According to ML-DFT (r2SCAN), Zn<sub>2</sub>GaPt<sub>2</sub>Ti<sub>2</sub>Mg in P-4m2 has an ω<sub>p</sub>,min of 2.57 eV.
At the ML-DFT (r2SCAN) level, VFeCa intermetallic in Cmcm shows an ω<sub>p</sub>,min of 1.55 eV.
According to ML-DFT (r2SCAN), Zr5MoRh2 in Amm2 has an ω<sub>p</sub>,min of 2.77 eV.
At the ML-DFT (r2SCAN) level, Sc5Sb2Al in I4/mmm shows an ω<sub>p</sub>,min of 2.24 eV.
At the ML-r²SCAN+rVV10 level, Sc4IrTe3 in Cmmm shows an ω<sub>p</sub>,min of 2.07 eV.
According to ML-DFT (r2SCAN), Y<sub>2</sub>FeNiGa<sub>4</sub> intermetallic in Amm2 has an ω<sub>p</sub>,min of 2.08 eV.
According to ML-DFT (r2SCAN), Ti<sub>5</sub>Pd<sub>2</sub>Si<sub>2</sub> (titanium palladium silicide) in Cmce has an ω<sub>p</sub>,min of 1.55 eV.
At the ML-DFT (r2SCAN) level, BaPd<sub>4</sub>Cu<sub>2</sub> intermetallic in Cmmm shows an ω<sub>p</sub>,min of 3.23 eV.
According to ML-DFT (r2SCAN), La5Rh2Zn2 in Cmce has an ω<sub>p</sub>,min of 1.97 eV.
At the ML-DFT (r2SCAN) level, Pt2SrGeSi in I4mm shows an ω<sub>p</sub>,min of 4.58 eV.
At the ML-DFT (r2SCAN) level, Zr<sub>2</sub>MoIr<sub>3</sub> intermetallic in R-3m shows an ω<sub>p</sub>,min of 3.61 eV.
At the ML-DFT (r2SCAN) level, Ti3Ga3Pt2 in R32 shows an ω<sub>p</sub>,min of 1.81 eV.
According to ML-DFT (r2SCAN), VRu15B24 in P3m1 has an ω<sub>p</sub>,min of 1.93 eV.
At the ML-DFT (r2SCAN) level, LaAu<sub>3</sub>Pt<sub>4</sub> intermetallic in P4/mmm shows an ω<sub>p</sub>,min of 3.30 eV.
According to ML-DFT (r2SCAN), Hf<sub>3</sub>Pd intermetallic in Cmcm has an ω<sub>p</sub>,min of 2.08 eV.
At the ML-DFT (r2SCAN) level, SrNd3In4Au3 in P63/mmc shows an ω<sub>p</sub>,min of 2.17 eV.
At the ML-DFT (r2SCAN) level, Mn<sub>7</sub>C<sub>3</sub> (manganese carbide) in P6<sub>3</sub>mc shows an ω<sub>p</sub>,min of 1.29 eV.
According to ML-DFT (r2SCAN), AgBi<sub>2</sub>Pd<sub>7</sub>Pt<sub>6</sub> intermetallic in Cmmm has an ω<sub>p</sub>,min of 2.69 eV.
According to ML-DFT (r2SCAN), V3Fe3Sn4 in Cmmm has an ω<sub>p</sub>,min of 1.85 eV.
According to ML-r²SCAN+rVV10, Cu<sub>10</sub>As<sub>9</sub> (copper arsenide) in P-1 has an ω<sub>p</sub>,min of 3.12 eV.
At the ML-DFT (r2SCAN) level, WNi<sub>12</sub>Sb<sub>3</sub> (tungsten nickel antimonide) in P4/mmm shows an ω<sub>p</sub>,min of 2.20 eV.
According to ML-DFT (r2SCAN), Ta<sub>4</sub>Re<sub>3</sub>Pd intermetallic in Pmmm has an ω<sub>p</sub>,min of 3.74 eV.
According to ML-DFT (r2SCAN), ordered Ga<sub>6</sub>CuSi<sub>4.5</sub>Ge<sub>1.5</sub>Rh<sub>2</sub> in P-4m2 has an ω<sub>p</sub>,min of 2.15 eV.
At the ML-DFT (r2SCAN) level, Hf<sub>3</sub>Au<sub>4</sub>Sn<sub>4</sub> intermetallic in P-6m2 shows an ω<sub>p</sub>,min of 1.46 eV.